crystal & space group & functional & mean electron effective mass [m_e] \\
\hline
Cu$_{2}$Ga$_{3}$Al$_{5}$Si$_{4}$P$_{14}$ & I-4, #82 & ML-HSE06 with spin-orbit coupling where it matters, over all directions & 0.4 \\
ZnHgTe$_{2}$ & I-42d, #122 & ML-r²SCAN+rVV10 & 0.06 \\
K$_{2}$S$_{2}$O$_{5}$ & P1, #1 & ML-DFT (r2SCAN) & 4 \\
Pu$_{2}$H$_{2}$S$_{2}$BrF & Cc, #9 & ML-r²SCAN+rVV10 & 18 \\